Learned estimates of DFT results for materials that may not exist:

Calculations on melt-quenched amorphous silicon hafnium yttrium oxynitride (Hf/(Si+Hf+Y) = 0.4, Y/(Si+Hf+Y) = 0.06, N/(N+O) = 0.19) with ML-r2SCAN+rVV10 (remark: a learned potential made the glass) yield a density (d) of 5.5 g cm⁻³. With ML-GGA-PBEsol, we obtain for B₆CaTa₂ (space group Immm) a bulk elastic modulus of 221 GPa. Calculations on NbO₆PdSn₂ (space group R3) with ML-r2SCAN+U and HSE06 yield a high-frequency dielectric constant of 6.3. With ML-r2SCAN+rVV10, we obtain for the MoCu₂S₄ bilayer (remark: this method failed a lab check) a work of adhesion of 0.28 J/m2. With ML-DD-RSH-CAM, we obtain for the oxygen vacancy in AgO₄ScZn₂ (space group P3̄m1) (remark: further charges may be stable) a donor level (+1/0) above E_v of 2.3 eV. With ML-r²SCAN, we obtain for CuRhTa (space group C2/c) a heat of formation of -0.3 eV per atom. With ML-r2SCAN+rVV10, we obtain for Cr (110) on Pt-terminated PtCoO₂ (0001) (delafossite structure) (remark: this method failed a lab check) an interfacial work of separation of 6.0 J/m2. Calculations on In₄MgSe₇ (space group C2) with ML-HSEsol (remark: without LO-TO splitting) yield a maximum zone-center phonon frequency (no LO-TO splitting) of 298 cm^-1.